Surrogate-model predictions

Q: What does estimated HSE06 give for the 1NN complex of Ga at a site normally held by O with one Fe atom in an interstitial position in zircon, ZrSiO4?
A: The binding energy of the pair in charge state 0 is 1.61 eV.

Task: estimate the surrogate r2SCAN result for mobile interstitial Ti carrying total charge +2 in tetragonal ZrO2.
Answer: migration barrier 2.18 eV

Q: What does surrogate HSE06 give for the nearest-neighbour pair of a single Si atom replacing O and substitutional Sc on the Al site in α-Al2O3 (remark: shallow levels aren't counted)?
A: The charge transition level (+2/+1) below the conduction band minimum is 4.96 eV.

Task: estimate the ML-estimated HSE06 result for the Be-on-Y substitution immediately neighbouring the Cu interstitial in cubic Y2O3 (remark: shallow levels aren't counted).
Answer: distance of the 0/-1 level below the conduction band 0.73 eV

Task: estimate the ML-HSE06 result for the Fe interstitial adjacent to Ga on the Zr sublattice in HfZrO4 (Pc) (an ordered alloy).
Answer: pair binding energy for a Fermi level at the conduction band's bottom 0.07 eV

Q: What does surrogate r2SCAN give for interstitial Fe atoms [+1] in 4H-SiC?
A: The energy barrier for diffusion (excluding formation) is 2.27 eV.

Task: estimate the ML-estimated HSE06 result for Si occupying one S site directly beside the Zn monovacancy in zinc-blende ZnS.
Answer: reaction energy gain for Si_S(0) + v_Zn(-2) → Si_S–v_Zn(-2) 0.73 eV

Task: estimate the estimated HSE06 result for one Si atom in place of a host Zn atom and an interstitial Li atom on neighbouring sites in wurtzite ZnO.
Answer: binding energy of the complex formed via Si_Zn(+2) + Li_i(+1) → Si_Zn–Li_i(+3) -1.03 eV

Task: estimate the estimated HSE06 result for Co interstitial carrying total charge 0 in GeO2 (α-quartz).
Answer: activation energy for migration 0.4 eV

Q: What does surrogate HSE06 give for the Na_i defect immediately neighbouring one Hf atom in place of a host Mg atom in MgO (Fm-3m)?
A: The fixed-charge binding energy (q = +3) is -0.86 eV.

Q: What does estimated HSE06 give for the nearest-neighbour configuration of the V_Se defect and the La-on-Zn substitution in zinc-blende ZnSe?
A: The binding energy (positive if they attract) (La_Zn(+1) + v_Se(0) → La_Zn–v_Se(+1)) is 0.78 eV.

Task: estimate the ML-estimated HSE06 result for an extra, interstitial H atom beside Nb substituting for Ge in alpha-Ge.
Answer: binding energy (positive if they attract) (Nb_Ge(+1) + H_i(-1) → Nb_Ge–H_i(0)) 1.22 eV

Task: estimate the surrogate HSE06 result for Ga atom at an interstitial site carrying total charge -1 in garnet Y3Al5O12.
Answer: migration barrier 0.73 eV

Task: estimate the surrogate HSE06 result for the nearest-neighbour pair of the Ti-on-Sc substitution and substitutional Li on the Sc site in bixbyite Sc2O3.
Answer: equilibrium binding energy at the conduction band's bottom -0.35 eV

Task: estimate the surrogate HSE06 result for an extra, interstitial nickel atom beside an extra, interstitial lithium atom in diamond.
Answer: reaction energy gain for Li_i(+1) + Ni_i(+1) → Li_i–Ni_i(+2) -0.71 eV

Task: estimate the ML-HSE06 result for Re on Ce's site next to interstitial Li in ceria (CeO2) (Fm-3m).
Answer: binding energy with pair and constituents neutral 0.86 eV

Q: What does ML-predicted HSE06 give for the nearest-neighbour configuration of one As atom in place of a host Ga atom and the N-on-O substitution in monoclinic Ga2O3?
A: The binding energy in the neutral charge state is 1.42 eV.

Task: estimate the surrogate r2SCAN result for the interstitial P atom in charge state -1 in bixbyite In2O3.
Answer: migration energy 1.7 eV

Q: What does ML-estimated r2SCAN give for Ag in interstitial configuration carrying total charge +3 in rutile TiO2?
A: The hopping barrier for long-range diffusion is 0.76 eV.

Task: estimate the ML-estimated HSE06 result for Ag on Ga's site next to Hf on Ga's site in InGaZnO4 (P2/m) (an ordered alloy).
Answer: binding energy (positive if they attract) (between neutral defects) 2.67 eV

Task: estimate the ML-HSE06 result for the +2 state of Ru in interstitial configuration in WSe2 (bulk 2H).
Answer: migration barrier 1.44 eV

Q: What does ML-estimated HSE06 give for Fe substituting for Al directly beside substitutional Si on the Al site in wurtzite AlN (P63mc) (remark: shallow levels aren't counted)?
A: The CBM-referenced depth of ε(+1/0) is 2.86 eV.

Task: estimate the ML-HSE06 result for Li on the Ga site next to a Mn interstitial in wurtzite GaN (P63mc).
Answer: defect-pair binding energy for Li_Ga(-2) + Mn_i(+2) → Li_Ga–Mn_i(0) 3.39 eV

Q: What does estimated r2SCAN give for migration of interstitial He in InP (F-43m) (zinc-blende, charge 0)?
A: The long-range migration barrier is 0.8 eV.

Task: estimate the ML-predicted HSE06 result for Sr_B + V_B complex [-4] in BN (zinc-blende).
Answer: migration barrier 3.61 eV

Q: What does estimated HSE06 give for Lu(i)^+3 in hafnon, HfSiO4?
A: The migration barrier is 1.35 eV.

Q: What does surrogate HSE06 give for one K atom in an interstitial position paired with a vacancy left by a missing B atom at nearest-neighbour distance in cubic BAs (F-43m) (remark: shallow levels aren't counted)?
A: The transition level above valence band (+1/0) is 0.07 eV.

Task: estimate the ML-HSE06 result for the Nb_La-O_La pair in hexagonal La2O3.
Answer: binding energy (positive if they attract) (Nb_La(+2) + O_La(+1) → Nb_La–O_La(+3)) 0.63 eV

Q: What does surrogate HSE06 give for interstitial vanadium diffusion in rhombohedral lanthanum aluminum oxide (R-3c, no. 167) (charge state +2)?
A: The migration barrier is 2.1 eV.

Q: What does surrogate r2SCAN give for Mn_i in charge state +3 in GaP (F-43m) (zinc-blende)?
A: The migration barrier is 1.15 eV.

Q: What does ML-predicted HSE06 give for a single Al atom replacing Si and the Si monovacancy side by side in silicon (remark: shallow levels aren't counted)?
A: The (-1/-2) level measured from the valence band maximum is 1.08 eV.

Task: estimate the ML-r2SCAN result for O migration by the vacancy mechanism in NiSi2 (Fm-3m) (fluorite-type, on Si's site, paired with a vacancy of Si).
Answer: migration enthalpy 1.7 eV